Estimates, from a fitted model

# ML-estimated bandgap [eV]; ML-estimated coefficient of thermal conductivity [W/(m K)]; ML-estimated bulk modulus [GPa]; ML-estimated Debye temperature [kelvin]; ML-estimated heat of formation [eV per atom]
Sr0.7Ca0.3P 1.14 1.99 51 320 -1.20
La2Na4W2S13Sn 2.07 0.87 31.0 218 -1.25
CdCu2Ge0.16S4Sn0.84 1.47 2.80 68 274 -0.52
HgK2Te2 1.90 0.66 16.8 129 -0.82
Al4C2.85O0.15 2.33 13.5 176 810 -0.40
Ba2As1.82Bi0.18Se5 1.38 0.52 29.1 188 -1.14
ZnMnSbO6 2.11 4.42 176 490 -1.66
Cu2Si0.77Sn0.23S3 (space group Cc, monoclinic) 1.89 1.37 85 332 -0.53
TaV0.9I0.1O5 2.67 3.53 87 367 -2.64
Sn0.98Si0.02Se 0.89 1.37 32.9 188 -0.44
AgZn3AsS6 2.34 0.94 52 278 -0.57
Ba2AlSbSe5 2.07 0.54 39.2 198 -1.43
Na3ZnN5O10 3.06 1.43 27.1 301 -0.83
Dy0.05Ho0.95SeI (space group Pnma, orthorhombic) 2.63 1.32 25.3 157 -1.89
Gd3Sb7Co3O15 2.09 2.11 81 312 -2.00
In0.25Tb0.75VO4 3.14 4.23 122 406 -2.93
GdO6Sr2Ta 4.66 2.50 144 410 -3.45
Ba3Li2V2Cl1.6F2.4O7 3.54 1.82 45.9 304 -2.99
RhCs2C2 2.25 2.01 29.6 168 -0.02
Mo0.07W0.93S2 2.08 94 57 260 -0.90
ZnGeSe3 2.14 1.74 37.1 218 -0.55
TaBaS2N 1.30 1.66 76 275 -1.64
Al0.05Ga0.95P 2.27 36.1 86 442 -0.53
Pr3Si2I3O7 4.51 1.94 56 266 -3.03